These calculated values have been blurred a little, so none is exact

1. monoclinic HfO2 (P21/c), Nb on Hf's site next to S on O's site: approximate HSE06 (remark: a level of Nb_Hf–S_O may be missing) binding energy (positive if they attract) (Nb_Hf(+1) + S_O(+2) → Nb_Hf–S_O(+3)) -0.55 eV
2. α-Al2O3 (R-3c), Cl on O's site next to a vacancy of Al: approximate HSE06 (remark: Cl_O–v_Al(+3) can rearrange into a lower defect; Cl_O–v_Al can rearrange into a lower defect; v_Al(+2) can rearrange into a lower defect; the host may rearrange around v_Al(+2); v_Al can rearrange into a lower defect) binding energy (positive if they attract) (Cl_O(+1) + v_Al(+2) → Cl_O–v_Al(+3)) 2.43 eV
3. beta-Ga$_{2}$O$_{3}$, chlorine replacing oxygen paired with calcium replacing gallium: approximate HSE06 binding energy (positive if they attract) (Ca_Ga(+1) + Cl_O(+1) → Ca_Ga–Cl_O(+2)) 0.1 eV
4. monoclinic ZrO$_{2}$ (P2$_{1}$/c, no. 14), fluorine replacing oxygen paired with carbon replacing oxygen: approximate HSE06 (remark: C_O–F_O(+7) may not be converged; C_O(+6) may not be converged) binding energy (positive if they attract) (C_O(+6) + F_O(+1) → C_O–F_O(+7)) -0.56 eV
5. InGaZnO$_{4}$ (P2/m, no. 10), gallium vacancy paired with tin replacing indium, ordered alloy: approximate HSE06 (remark: Sn_In–v_Ga(+3) can rearrange into a lower defect; the host may rearrange around Sn_In–v_Ga(+3); the host may rearrange around v_Ga(0); v_Ga can rearrange into a lower defect) binding energy (positive if they attract) (Sn_In(+1) + v_Ga(0) + 2 h⁺ → Sn_In–v_Ga(+3)) 0.64 eV
6. BN (F-43m), C on B's site next to C on N's site: approximate HSE06 binding energy (positive if they attract) (C_B(+1) + C_N(0) → C_B–C_N(+1)) 1.09 eV
7. HfZrO$_{4}$ (Pc, no. 7), yttrium replacing zirconium paired with magnesium replacing hafnium, ordered alloy: approximate HSE06 (remark: the host may rearrange around Mg_Hf–Y_Zr(+1); the host may rearrange around Mg_Hf(+1); a lower state of Mg_Hf(+1) may be missing) binding energy (positive if they attract) (Mg_Hf(+1) + Y_Zr(0) → Mg_Hf–Y_Zr(+1)) 0.81 eV
8. 4H-SiC (P63mc), Al on Si's site next to B on C's site: approximate HSE06 binding energy (positive if they attract) (Fermi level at mid-gap) -0.68 eV
9. α-GaN, phosphorus replacing nitrogen paired with carbon replacing gallium: approximate HSE06 (remark: C_Ga–P_N(+1) can rearrange into a lower defect; C_Ga–P_N can rearrange into a lower defect) binding energy (positive if they attract) (Fermi level at the conduction band's bottom) 1.76 eV
10. bixbyite In2O3 (Ia-3), C on O's site next to W on In's site: approximate HSE06 (remark: C_O–W_In(+7) has rearranged away from the named sites; the host may rearrange around C_O–W_In(+7); C_O–W_In(+7) may not be converged; the host may rearrange around C_O(+4); a level of C_O–W_In may be missing) binding energy (positive if they attract) (C_O(+4) + W_In(+3) → C_O–W_In(+7)) -3.93 eV
11. wurtzite AlN (P63mc), S on N's site next to Zr on Al's site: approximate HSE06 binding energy (positive if they attract) (S_N(+1) + Zr_Al(-1) → S_N–Zr_Al(0)) 1.36 eV
12. cubic Y$_{2}$O$_{3}$ (Ia$\bar{3}$, no. 206), yttrium–oxygen divacancy: approximate HSE06 binding energy (positive if they attract) (Fermi level at mid-gap) 2.72 eV
13. wurtzite ZnO (P63mc), Li on Zn's site next to a vacancy of Zn: approximate HSE06 (remark: Li_Zn probably holds its hole too weakly here) binding energy (positive if they attract) (Li_Zn(-1) + v_Zn(+1) → Li_Zn–v_Zn(0)) 0.72 eV